Estimates for ideal, clean interfaces

When a film of Ba<sub>2</sub>BiSbO<sub>6</sub>(10-14) on ZnTe(110) is calculated with ML-estimated r2SCAN+rVV10, the work of separation is 0.6 J/m².

We ran ML-estimated r2SCAN+rVV10 on Ce(001) on Mo-ended Mo3Si(001) (A15 structure) (remark: this method has passed no lab check, and failed one on pairs that react) and found that its work of separation is 3.5 J/m².

We ran ML-estimated r2SCAN+rVV10 on Pm-3m Cu3Au(111) on Fm-3m SrF2(111) (remark: this method failed a lab check: work of separation) and found that its work of separation is 0.5 J/m².

We ran ML-estimated r2SCAN+rVV10 on a film of TiSi<sub>2</sub>(010) [Cmcm] on CaCl<sub>2</sub>(100) (remark: this method failed a lab check: work of separation) and found that its work of separation is 0.6 J/m².

We ran ML-estimated r2SCAN+rVV10 on a film of FePt(101) on Ba<sub>4</sub>Sb<sub>2</sub>O(101) (remark: this method failed a lab check: work of separation) and found that its work of separation is 1.5 J/m².

When a film of Ag(100) on Bi<sub>2</sub>GeO<sub>5</sub>(110) is calculated with ML-estimated r2SCAN+rVV10 (remark: this method failed a lab check: work of separation), the work of separation is 0.7 J/m².

When a film of CuTe(001) on KF(100) is calculated with ML-estimated r2SCAN+rVV10 (remark: this method failed a lab check: work of separation), the work of separation is 0.2 J/m².

We ran ML-estimated r2SCAN+rVV10 on P4/nmm Ta2Se(001) on I4/mcm Mo5Si3(110) and found that its work of separation is 1.3 J/m².

When a film of Ni<sub>3</sub>N(0001) on Mg<sub>2</sub>Sn(111) is calculated with ML-estimated r2SCAN+rVV10 (remark: this method failed a lab check: work of separation), the work of separation is 2.7 J/m².

We ran ML-estimated r2SCAN+rVV10 on Pt(001) on MoO2(−101) (tugarinovite structure) (remark: this method has passed no lab check, and failed one on pairs that react) and found that its work of separation is 1.7 J/m².

When a film of CoB(001) on Ga<sub>2</sub>Te<sub>5</sub>(100) is calculated with ML-estimated r2SCAN+rVV10 (remark: this method failed a lab check: work of separation), the work of separation is 2.3 J/m².

We ran ML-estimated r2SCAN+rVV10 on a film of Co<sub>2</sub>MnGe(110) on GaP(110) (remark: this method failed a lab check: work of separation) and found that its work of separation is 2.2 J/m².

When F-43m BP(100) on P63/mmc SrAgP(0001) is calculated with ML-estimated r2SCAN+rVV10, the work of separation is 1.3 J/m².

We ran ML-estimated r2SCAN+rVV10 on a film of CuInSe<sub>2</sub>(101) on LiAlSi(110) and found that its work of separation is 1.1 J/m².

We ran ML-estimated r2SCAN+rVV10 on a film of PrMg<sub>2</sub>(111) on KCl(100) (remark: this method failed a lab check: work of separation) and found that its work of separation is 0.3 J/m².

When a film of ScPt<sub>3</sub>(110) on CuInS<sub>2</sub>(110) is calculated with ML-estimated r2SCAN+rVV10 (remark: this method failed a lab check: work of separation), the work of separation is 2.3 J/m².

When a film of YB<sub>6</sub>(110) on TlBr(110) is calculated with ML-estimated r2SCAN+rVV10 (remark: this method failed a lab check: work of separation), the work of separation is 1.1 J/m².

We ran ML-estimated r2SCAN+rVV10 on P3121 GeO2(01-11) on Fmmm Cs2P3(001) and found that its work of separation is 1 J/m².

When a film of Mo<sub>5</sub>Si<sub>3</sub>(101) on Fe<sub>3</sub>Al<sub>2</sub>Si<sub>4</sub>(010) is calculated with ML-estimated r2SCAN+rVV10, the work of separation is 3.8 J/m².

We ran ML-estimated r2SCAN+rVV10 on P63/mmc Er(10-10) on P4/nmm WO3(001) (remark: this method failed a lab check: work of separation) and found that its work of separation is 4.2 J/m².

We ran ML-estimated r2SCAN+rVV10 on Pm-3m AuZn(111) on Pnma SnS(100) (remark: this method failed a lab check: work of separation) and found that its work of separation is 0.8 J/m².

When a film of Tc(10-10) on Ru(0001) is calculated with ML-estimated r2SCAN+rVV10, the work of separation is 5.2 J/m².

When a film of YbPd(110) on V<sub>3</sub>S(100) is calculated with ML-estimated r2SCAN+rVV10, the work of separation is 2.2 J/m².

When a film of CuAu(001) on W<sub>2</sub>B(101) is calculated with ML-estimated r2SCAN+rVV10, the work of separation is 4.6 J/m².